At the ML-r²SCAN+rVV10 level, amorphous Hf53Lu27Al12Ta8 oxide (remark: a learned potential made the glass) shows an energy of formation ΔEf of -3.64 eV per atom.
At the ML-r²SCAN+rVV10 level, amorphous La0.21N0.75H0.04 (3.639 g/cm3) (remark: a learned potential made the glass) shows an energy of formation ΔEf of -0.23 eV per atom.
At the ML-r²SCAN+rVV10 level, amorphous zirconium lanthanum oxynitride (La/(Zr+La) = 0.4, N/(N+O) = 0.58) (remark: a learned potential made the glass) shows an energy of formation ΔEf of -2.48 eV per atom.
According to ML-r²SCAN+rVV10, amorphous Si62Nb38 oxide (remark: a learned potential made the glass) has an energy of formation ΔEf of -2.90 eV per atom.